# Predictions of a model fitted to DFT

Formula; Symmetry; Case; Theory; Remark; Result
Sr2Ga3; P4/mbm; -; ML-r²SCAN; -; estimated band gap 0.00 eV
Al₆Fe₆Ti; Immm; -; ML-r²SCAN; -; plasma energy ħω_p 3.02 eV
film of VNi₂Ga on 6H-SiC (0001̄); -; -; ML-r²SCAN; -; interface energy per unit area 1.58 J/m2
copper metavanadate; P1̄; -; ML-r2SCAN+U; -; compression modulus 56 GPa
TiHf₃O₈; P1̄; Al incorporated on the Ti sublattice; ML-r2SCAN with HSE06 band edges; further charges may be stable; (0/−1) thermodynamic transition level above the valence band edge 1.08 eV
Al2CS; I-42d; -; ML-DD-r2SCANH; -; estimated band gap 2.92 eV
TiN (001) on top of La₂SiO₅ (1̄01); -; -; ML-r2SCAN+rVV10 with HSE06 band edges; -; n-type Schottky barrier height 1.77 eV
I4/mmm In(101) on P63/mmc AuSn(0001); -; -; ML-r2SCAN+rVV10; this method failed a lab check; interface separation energy 1.69 J/m2
Ca4ZrTi3N8; R-3m; -; ML-r²SCAN; -; elastic shear modulus 140 GPa
Ca6TiO8; Fm-3m; Nb on Ti's site; ML-DD-RSH-CAM; further charges may be stable; (+1/0) thermodynamic transition level above the valence band edge 5.37 eV
AgYO₂; P6₃/mmc; -; ML-r²SCAN; -; estimated band gap 2.95 eV
MnAlF5; Cmcm; -; ML-r2SCAN+U; -; formation energy from the elements -3.48 eV per atom
AcAgP₂Te₆ homobilayer; -; -; ML-r2SCAN+rVV10; this method failed a lab check; separation work 0.293 J/m2
BaCuGe3; Cmcm; neutral Ba vacancy, Ba-rich; ML-r²SCAN; -; formation enthalpy 3.58 eV
MgHf2Ge2; P4/mbm; (100) surface; ML-r²SCAN; -; γ_surf 1.48 J/m2
barium aluminum niobate(0001) surface; P3̄m1; from the bulk band edges; ML-HSE; -; ionization potential (IP) 5.12 eV
CdHgTe₂; P4̄m2; Al incorporated on the Cd sublattice; ML-r2SCAN+rVV10 with HSE06 band edges; further charges may be stable; (0/−1) thermodynamic transition level above the valence band edge 1.06 eV
RhSrLiH₆; F4̄3m; -; ML-HSE; -; estimated band gap 4.35 eV
ZnMgTi₂; P4/mmm; -; ML-r²SCAN; -; plasma energy ħω_p 2.85 eV
Sc₂CdS₄; Fd3̄m; at 300 K; ML-r2SCAN+rVV10; -; lattice thermal conductivity κ_pure of isotopically pure material 7.0 W m-1 K-1
Hg₂TlCaBa₂BS₇; Pc; -; ML-r²SCAN; -; r2SCAN electronic dielectric constant 5.64
Al₂AgLiS₄; I4̄; Ag antisite on the Al site; ML-HSE; further charges may be stable; (+1/0) thermodynamic transition level above the valence band edge 0.39 eV
Ni₃SiO₅; Cmmm; -; ML-r²SCAN; -; formation energy from the elements -1.74 eV per atom
Ba₂Si₅N₈(1 0 0) surface; Pmn2₁; -; ML-r²SCAN; -; γ_surf 1.82 J/m2